# Predictions of a model fitted to DFT for real and hypothetical materials (not simulated directly)

With ML-HSE06, we obtain for CaAg2As2PdS6 (P213) a predicted electronic band gap of 2.1 eV.
Calculations on a Hf3Ca/amorphous ZrO2 gate stack with ML-r²SCAN (remark: a learned potential made the glass; this method failed a lab check) yield a metal gate effective work function of 3.6 eV.